crystal	space group	theory	heat of formation [eV/atom]
Li2Al2SiO6	C222	ML-DFT (r2SCAN)	-2.95
ordered Cd0.5Zn1.5As2O7	P2_1	ML-DFT (r2SCAN)	-1.46